1. Ag3Ga2AcTeS3 (space group P2, monoclinic): ML-r²SCAN+SOC valence spin splitting 5.41 meV
2. Pr6YLu3Sc2O18 (space group P21/c): ML-r²SCAN+SOC valence spin splitting 0.00 meV
3. CrNaSeS (space group R3m, rhombohedral): ML-r²SCAN+SOC valence spin splitting 4.53 meV
4. Cr2YK3O6 (space group Cmme, orthorhombic): ML-r²SCAN+SOC valence spin splitting 0.00 meV
5. Pb2K2Te3 (space group C2/c, monoclinic): ML-r²SCAN+SOC valence spin splitting 0.00 meV
6. NaRbFrAs (space group P-3m1, trigonal): ML-r²SCAN+SOC valence spin splitting 0.00 meV
7. MoCd24Hg7Te32 (space group P-42m, tetragonal): ML-r²SCAN+SOC valence spin splitting 0.03 meV
8. Hf4TiH4C2N14 (space group P-1, triclinic): ML-r²SCAN+SOC valence spin splitting 0.00 meV
9. K2GeTe3 (space group P-1, triclinic): ML-r²SCAN+SOC valence spin splitting 0.00 meV
10. C13H11N3O7 (space group P21, monoclinic): ML-r²SCAN+SOC valence spin splitting 0.01 meV
11. CdTaYO5 (space group I41/a, tetragonal): ML-r²SCAN+SOC valence spin splitting 0.00 meV
12. CrCu2BaS4 (space group I222, orthorhombic): ML-r²SCAN+SOC valence spin splitting 0.11 meV
13. Ca2ZnP2 (space group Cmc21): ML-r²SCAN+SOC valence spin splitting 0.00 meV
14. NbTaRaO6 (space group P2/c, monoclinic): ML-r²SCAN+SOC valence spin splitting 0.00 meV
15. CsMoO6P (space group Pnma, orthorhombic): ML-r²SCAN+SOC valence spin splitting 0.00 meV
16. GaAlEuGe2 (space group C2, monoclinic): ML-r²SCAN+SOC valence spin splitting 14.61 meV